Estimates, from a fitted model

# ML-estimated bulk modulus B [GPa]
Co(BrO3)3 | 24.8
Ga4S5 | 40.3
NbLaO3 | 167
Na2SrC2O6 | 49.6
P5Ir4 | 243
CrRbSe2 [R-3m] | 49.9
TmOs | 157
PdRh3 | 244
PtNiO3 | 203
Mg1.23Fe0.77SiO4 | 143
AgC3 [C2/m] | 64
GaGeSe | 37.5
RuIn [Pm-3m] | 168
Bi2Ga2Sr4I2O9 | 62
NaAlGeO4 | 57
RuTa3Br19 | 10.5
Cs2CeP2O8 | 39.9
Bi3Cu3NdS3O4 | 68
ScBS3 | 59
SnHf2Ge | 130
Fe9Eu2Sr | 81
SiIr2S5 | 122
Mg0.59Fe0.41O | 159
SiAsI7 | 8.7